# ML estimates for known or invented materials

Formula  Space group  Case  Theory  Result
BaFe3O(VO4)3  I-42d  -  ML-r2SCAN+U  spacing between the uppermost valence band and the next one of like spin 0.00 eV
VMnNiPd  Pmmm  -  ML-r2SCAN  d ln M/d ln V 1.1
Co2Mg6Pt4Rh2Y  Amm2  -  ML-r2SCAN  product of resistivity and mean free path 21 ×10⁻¹⁶ Ω m²
GePtSb  C2  -  ML-r2SCAN+rVV10  elastic tensor component C11 199 GPa
Ca2Mg4RuAg intermetallic  Ima2  -  ML-r2SCAN  CIELAB lightness L* 84
AcC3Ni5Rh2V9  Pca21  -  ML-r2SCAN  energy by which FM order is favored over the best competing order 0 meV per magnetic atom
AmVO4  Cmcm  at 300 K  ML-r2SCAN  % of heat-carrying phonon scattering from 4ph processes 9
Sr2Cd7In intermetallic  P-4m2  -  ML-r2SCAN  imaginary part of the interband dielectric function at 3 eV 9